Surrogate-model predictions

* hexagonal La2O3 (P-3m1), Be on La's site next to W on La's site: ML-estimated HSE06 E_bind (neutral pair from neutral constituents, positive = bound) 3.81 eV
* monoclinic HfO2 (P21/c), Lu on Hf's site next to Mo on Hf's site: ML-estimated HSE06 E_bind ((Lu_Hf-Mo_Hf)⁺¹ formed from Lu_Hf⁻¹ + Mo_Hf⁺², positive = bound) 0.55 eV
* wurtzite zinc monoxide (P6_3mc), (Zr_Zn–Li_i) defect complex: ML-estimated HSE06 E_bind ((Zr_Zn-Li_i)⁺³ formed from Zr_Zn⁺² + Li_i⁺¹, positive = bound) -0.95 eV
* tetragonal strontium titanium oxide, (Al_Sr–Mg_Ti) defect complex: ML-estimated HSE06 E_bind ((Al_Sr-Mg_Ti)⁻¹ formed from Al_Sr⁺¹ + Mg_Ti⁻², positive = bound) 0.17 eV
* m-zirconium oxide, (Fe_Zr–Sc_Zr) defect complex: ML-HSE06 E_bind (neutral pair from neutral constituents, positive = bound) 0.65 eV
* 4H-SiC (P63mc), Be on Si's site next to Sn on C's site: estimated HSE06 E_bind ((Be_Si-Sn_C)⁺² formed from Be_Si⁰ + Sn_C⁺², positive = bound) 3.44 eV
* 2H-tungsten(IV) selenide (P6_3/mmc), (C_Se–Re_W) defect complex: ML-HSE06 E_bind ((C_Se-Re_W)⁺¹ formed from C_Se⁰ + Re_W⁺¹, positive = bound) 0.1 eV
* Cu2O (Pn-3m), F on O's site next to Y on Cu's site: ML-estimated HSE06 E_bind (Fermi level in the middle of the gap, positive = bound) 1.77 eV
* beta-gallia (C2/m), (Ta_Ga–Ti_Ga) defect complex: surrogate HSE06 E_bind ((Ta_Ga-Ti_Ga)⁰ formed from Ta_Ga⁰ + Ti_Ga⁰, positive = bound) 0.08 eV
* alpha-tin(II) oxide (P4/nmm), (Li_Sn–O_i) defect complex: ML-HSE06 E_bind (neutral pair from neutral constituents, positive = bound) 0.86 eV
* elemental silicon-I, (F_Si–Fe_i) defect complex: ML-estimated HSE06 E_bind ((F_Si-Fe_i)⁰ formed from F_Si⁰ + Fe_i⁰, positive = bound) 1.62 eV
* cubic diamond (carbon), (Cd_C–Vac_C) defect complex: surrogate HSE06 E_bind (Fermi level in the middle of the gap, positive = bound) 8.81 eV
* argutite (germanium oxide), (Cu_i–F_i) defect complex: ML-predicted HSE06 E_bind (neutral pair from neutral constituents, positive = bound) 3.52 eV
* sapphire (aluminium oxide), (Ca_Al–Sn_Al) defect complex: estimated HSE06 E_bind ((Ca_Al-Sn_Al)⁰ formed from Ca_Al⁻¹ + Sn_Al⁺¹, positive = bound) 0.62 eV
* zinc blende gallium monoarsenide, (Si_As–Sr_Ga) defect complex: ML-estimated HSE06 E_bind ((Si_As-Sr_Ga)⁻² formed from Si_As⁻¹ + Sr_Ga⁻¹, positive = bound) -0.55 eV
* cubic gallium monophosphide, (C_P–Na_Ga) defect complex: estimated HSE06 E_bind ((C_P-Na_Ga)⁻¹ formed from C_P⁻¹ + Na_Ga⁰, positive = bound) 0.53 eV
* rhombohedral lanthanum aluminum oxide, (Zr_Al–Na_i) defect complex: surrogate HSE06 E_bind ((Zr_Al-Na_i)⁺² formed from Zr_Al⁺¹ + Na_i⁺¹, positive = bound) -0.06 eV
* hexagonal boron nitride, (Vac_N–K_i) defect complex: ML-predicted HSE06 E_bind ((Vac_N-K_i)⁺¹ formed from Vac_N⁰ + K_i⁺¹, positive = bound) 1.41 eV
* wurtzite gallium mononitride, (La_Ga–Ga_i) defect complex: ML-estimated HSE06 E_bind ((La_Ga-Ga_i)⁺¹ formed from La_Ga⁰ + Ga_i⁺¹, positive = bound) 0.46 eV
* cubic aluminium arsenide, (La_Al–Fe_i) defect complex: surrogate HSE06 E_bind (neutral pair from neutral constituents, positive = bound) 0.21 eV
* HfZrO4 (Pc), As on O's site next to In on Zr's site, an ordered alloy: ML-estimated HSE06 E_bind (Fermi level at the conduction band minimum, positive = bound) 0.13 eV
* bixbyite In2O3 (Ia-3), Mo on In's site next to Na on In's site: surrogate HSE06 E_bind ((Mo_In-Na_In)⁺¹ formed from Mo_In⁺³ + Na_In⁻², positive = bound) 2.59 eV
* C-type scandium(III) oxide, (Ag_Sc–Lu_Sc) defect complex: ML-estimated HSE06 E_bind ((Ag_Sc-Lu_Sc)⁻² formed from Ag_Sc⁻² + Lu_Sc⁰, positive = bound) 0.1 eV
* zinc-blende SiGe (F-43m), Sn on Ge's site next to interstitial Li, an ordered alloy: ML-HSE06 E_bind ((Sn_Ge-Li_i)⁺¹ formed from Sn_Ge⁰ + Li_i⁺¹, positive = bound) 0.09 eV
* HfSiO4 (I41/amd), interstitial Fe next to interstitial K: ML-HSE06 E_bind ((Fe_i-K_i)⁺⁴ formed from Fe_i⁺³ + K_i⁺¹, positive = bound) -0.96 eV
* α-quartz silicon(IV) oxide (P3_221), (Ge_Si–Fe_i) defect complex: ML-HSE06 E_bind ((Ge_Si-Fe_i)⁻² formed from Ge_Si⁻¹ + Fe_i⁻¹, positive = bound) 0.98 eV
* monoclinic indium gallium zinc oxide (P2/m), (Zr_In–F_i) defect complex, chemically ordered alloy: estimated HSE06 E_bind ((Zr_In-F_i)⁰ formed from Zr_In⁺¹ + F_i⁻¹, positive = bound) 0.55 eV
* beta-trisilicon tetranitride, (P_Si–Be_i) defect complex: ML-estimated HSE06 E_bind ((P_Si-Be_i)⁺³ formed from P_Si⁺¹ + Be_i⁺², positive = bound) -1.41 eV
* zinc blende cadmium(II) telluride (F-43m), (Ni_Cd–Vac_Cd) defect complex: ML-estimated HSE06 E_bind (neutral pair from neutral constituents, positive = bound) 0.17 eV
* rutile (titanium(IV) oxide), (Mg_Ti–Fe_i) defect complex: surrogate HSE06 E_bind (Fermi level at the host's own trapped hole's level, positive = bound) 0.52 eV
* Si2N2O (Cmc21), O on N's site next to a vacancy of O: ML-HSE06 E_bind ((O_N-Vac_O)⁻³ formed from O_N⁻¹ + Vac_O⁻², positive = bound) 0.51 eV
* wurtzite BeO (P63mc), Ga on Be's site next to interstitial Na: ML-estimated HSE06 E_bind (neutral pair from neutral constituents, positive = bound) 3.39 eV